Surrogate-model predictions

Within estimated r²SCAN+rVV10, fcc Au (110)/tetragonal TaTe4 (110) is found to have a work of separation of 0.89 J/m². Within estimated r²SCAN+rVV10, Immm Nb3B4(101) on P42/nmc HfO2(101) (remark: this method failed a lab check: work of separation) is found to have a work of separation of 2.44 J/m². Fm-3m Co2FeAl(111) on P-6m2 WC(10-10) was studied in estimated r²SCAN+rVV10, where its work of separation equals 4.6 J/m². Pt3Sn(111) on TaSi2(0001) (C40 structure) was studied in estimated r²SCAN+rVV10 (remark: this method has passed no lab check, and failed one on pairs that react), where its work of separation equals 3.86 J/m². P63/mmc Ti3AlC2(0001) on P4/mmm NbRu(110) was studied in estimated r²SCAN+rVV10, where its work of separation equals 4.95 J/m². Within estimated r²SCAN+rVV10, cubic MgPd (100)/tetragonal SrHBr (001) (remark: this method failed a lab check: work of separation) is found to have a work of separation of 0.6 J/m². orthorhombic LaRh (010)/rhombohedral TlBiS2 (0001) was studied in estimated r²SCAN+rVV10 (remark: this method failed a lab check: work of separation), where its work of separation equals 0.75 J/m². P4/mmm Sr2Nb5O9(001) on C2/m Ga2O3(100) was studied in estimated r²SCAN+rVV10 (remark: this method failed a lab check: work of separation), where its work of separation equals 1.64 J/m². monoclinic Ta2O5 (100)/rhombohedral CaPdF6 (01-12) was studied in estimated r²SCAN+rVV10, where its work of separation equals 1.03 J/m². cubic SrTl (110)/tetragonal NbTe4 (100) was studied in estimated r²SCAN+rVV10, where its work of separation equals 1.14 J/m². Within estimated r²SCAN+rVV10, cubic YSb (100)/orthorhombic P (010) (remark: this method failed a lab check: work of separation) is found to have a work of separation of 0.55 J/m². Within estimated r²SCAN+rVV10, Pm-3m NbRh3(110) on Cmce BaB2Se6(001) (remark: this method failed a lab check: work of separation) is found to have a work of separation of 2.18 J/m². Pm-3m ScPt(111) on P212121 BeO2H2(011) was studied in estimated r²SCAN+rVV10 (remark: this method failed a lab check: work of separation), where its work of separation equals 0.98 J/m². Within estimated r²SCAN+rVV10, cubic TiPtGe (110)/rock-salt LiH (100) is found to have a work of separation of 1.24 J/m². WC-type ZrTe (10-10)/cubic HfB12 (110) was studied in estimated r²SCAN+rVV10, where its work of separation equals 1.37 J/m². P42/mnm ZnSb2O6(101) on P31c Ge3N4(10-10) was studied in estimated r²SCAN+rVV10, where its work of separation equals 1.27 J/m².